Estimated by a model fitted to DFT

compound; symmetry; system; functional; remark; result
alpha-Al₂O₃; R-3c; defect pair of lanthanum on the aluminum site and cadmium on the aluminum site; ML-HSE06; shallow levels aren't counted; Ec − ε(+2/+1) 7.78 eV
hexagonal GaN; -; defect pair of nickel in an interstitial position and magnesium on the gallium site; ML-predicted HSE06; shallow levels aren't counted; donor ionization energy (+1/0) 1.76 eV
beta-Ga₂O₃; -; defect pair of tantalum on the gallium site and lithium on the gallium site; ML-estimated HSE06; shallow levels aren't counted; donor ionization energy (+1/0) 3.27 eV
HfO₂; Pca2₁; defect pair of scandium on the hafnium site and rhenium on the hafnium site; ML-predicted HSE06; shallow levels aren't counted; Ec − ε(0/−1) 2.01 eV
zircon-type HfSiO₄; -; defect pair of phosphorus on the silicon site and cadmium on the hafnium site; estimated HSE06; shallow levels aren't counted; Ec − ε(−1/−3) 0.99 eV
rhombohedral LaAlO₃; -; defect pair of zirconium on the lanthanum site and silicon on the lanthanum site; estimated HSE06; shallow levels aren't counted; Ec − ε(0/−1) 0.5 eV
α-quartz SiO₂; -; defect pair of sodium in an interstitial position and copper in an interstitial position; ML-estimated HSE06; shallow levels aren't counted; Ec − ε(+2/0) 3.32 eV
rutile SnO₂; P4₂/mnm; defect pair of zinc on the tin site and magnesium on the tin site; estimated HSE06; shallow levels aren't counted; Ec − ε(−3/−4) 0.22 eV
4H-SiC; -; defect pair of zinc on the silicon site and selenium on the silicon site; estimated HSE06; shallow levels aren't counted; Ec − ε(−1/−2) 0.17 eV
diamond cubic Si; Fd-3m; Ga on Si's site next to Pd on Si's site; ML-HSE06; shallow levels aren't counted; Ec − ε(0/−1) 0.36 eV
ZB GaAs; -; defect pair of lithium in an interstitial position and germanium on the gallium site; surrogate HSE06; shallow levels aren't counted; Ec − ε(+2/0) 0.14 eV